{"compound": "hexagonal PtRhAl", "space_group": "P6̄2m", "method": "ML-r2SCAN", "bulk modulus [GPa]": 221}
{"compound": "orthorhombic NaCu₂O₃", "space_group": "Cmmm", "system": "(010) surface plane", "method": "ML-r2SCAN", "surface energy [J/m2]": 0.47}
{"compound": "trigonal Te₄GeSb", "space_group": "P3m1", "system": "(101̄0) surface plane", "method": "ML-r2SCAN", "work function [eV]": 4.73}
{"compound": "rhombohedral Zr₅Nb₂SiB₁₀Ru₂", "space_group": "R3", "method": "ML-r2SCAN", "resistivity at 300 K [μΩ cm]": 38.7}